{"compound": "Li₂PtAl₂", "space_group": "#164", "method": "ML-r2SCAN", "shear sound velocity [km/s]": 2.92}
{"compound": "K₂LiLuAs₂", "space_group": "#72", "method": "ML-r2SCAN+rVV10", "shear sound velocity [km/s]": 1.97}
{"compound": "CaIr₄Ag₁₂", "space_group": "#204", "method": "ML-r2SCAN+rVV10", "shear sound velocity [km/s]": 1.83}
{"compound": "Sr2EuDy3As6Se3S3", "space_group": "C2/c", "method": "ML-r2SCAN", "shear sound velocity [km/s]": 2.36}
{"compound": "Nb₇Zn₅Mo₆", "space_group": "#12", "method": "ML-r2SCAN", "shear sound velocity [km/s]": 2.81}
{"compound": "Rb₂CrO₄ (dirubidium chromate)", "space_group": "#148", "method": "ML-r2SCAN", "shear sound velocity [km/s]": 1.81}
{"compound": "Al4IrPd2Zn", "space_group": "R-3m", "method": "ML-r2SCAN", "shear sound velocity [km/s]": 2.51}
{"compound": "LaNiAu", "space_group": "#12", "method": "ML-r2SCAN", "shear sound velocity [km/s]": 1.43}
{"compound": "Sr₁₀Zn₈Os₃Pd₂Ru", "space_group": "#12", "method": "ML-r2SCAN", "shear sound velocity [km/s]": 1.83}
{"compound": "NdCdAg", "space_group": "P-62m", "method": "ML-r2SCAN", "shear sound velocity [km/s]": 1.59}
{"compound": "SeMnRu₂", "space_group": "#123", "method": "ML-r2SCAN", "shear sound velocity [km/s]": 2.81}
{"compound": "CeZr₆ScBi₂Sb₂As₄", "space_group": "#216", "method": "ML-r2SCAN", "shear sound velocity [km/s]": 2.50}
{"compound": "C₁₀H₁₀CdCl₂P₂", "space_group": "#14", "method": "ML-r2SCAN+rVV10", "shear sound velocity [km/s]": 1.62}
{"compound": "TiSiBi", "space_group": "#146", "method": "ML-r2SCAN", "shear sound velocity [km/s]": 2.67}
{"compound": "C₃₄H₂₈MgN₂O₈Si₂", "space_group": "#5", "method": "ML-r2SCAN+rVV10", "shear sound velocity [km/s]": 1.93}
{"compound": "ZnV₂Se₆", "space_group": "#12", "method": "ML-r2SCAN", "shear sound velocity [km/s]": 1.73}
{"compound": "MgGa₆In₅", "space_group": "#65", "method": "ML-r2SCAN", "shear sound velocity [km/s]": 1.028}
{"compound": "AgSb₃Rh₄", "space_group": "#139", "method": "ML-r2SCAN+rVV10", "shear sound velocity [km/s]": 2.14}
{"compound": "MnRh₂Pt₅", "space_group": "#139", "method": "ML-r2SCAN", "shear sound velocity [km/s]": 2.42}
{"compound": "Ta₇Mo", "space_group": "#166", "method": "ML-r2SCAN", "shear sound velocity [km/s]": 2.02}
{"compound": "Sr3RuO5", "space_group": "I4/mcm", "method": "ML-r2SCAN", "shear sound velocity [km/s]": 2.96}
{"compound": "LiNbPt", "space_group": "#62", "method": "ML-r2SCAN", "shear sound velocity [km/s]": 2.32}
{"compound": "Li₃SbTe₃", "space_group": "#198", "method": "ML-r2SCAN+rVV10", "shear sound velocity [km/s]": 1.49}
{"compound": "ScRuGa2", "space_group": "Fm-3m", "method": "ML-r2SCAN", "shear sound velocity [km/s]": 2.44}
{"compound": "Ta₃WIr₄", "space_group": "#47", "method": "ML-r2SCAN", "shear sound velocity [km/s]": 2.61}
{"compound": "Ca₂BeSb₂", "space_group": "#36", "method": "ML-r2SCAN+rVV10", "shear sound velocity [km/s]": 2.62}
{"compound": "SrFeBaP", "space_group": "#129", "method": "ML-r2SCAN", "shear sound velocity [km/s]": 1.61}
{"compound": "MgInV₂O₆", "space_group": "#2", "method": "ML-r2SCAN+U", "shear sound velocity [km/s]": 3.67}
{"compound": "AgIn₄AlSe₈", "space_group": "#111", "method": "ML-r2SCAN+rVV10", "shear sound velocity [km/s]": 1.71}
{"compound": "VMo2C", "space_group": "Cmcm", "method": "ML-r2SCAN", "shear sound velocity [km/s]": 4.16}
{"compound": "Ag₂YGaS₄", "space_group": "#31", "method": "ML-r2SCAN", "shear sound velocity [km/s]": 1.77}
{"compound": "Ac12C6SeS3", "space_group": "R3", "method": "ML-r2SCAN", "shear sound velocity [km/s]": 1.97}